Machine-learning estimates, not calculations

estimated DFT-HSE06 predicts that a Nb–F defect pair (Nb_C–F_Si) in zinc blende carborundum has a binding energy (positive if they attract) (Fermi level at the conduction band's bottom) of 3.5 eV.

ML-DFT-HSE06 gives Cd on Hf's site next to interstitial O in monoclinic HfO2 in P21/c (remark: shallow levels aren't counted) a transition level above valence band (-2/-4) of 2.95 eV.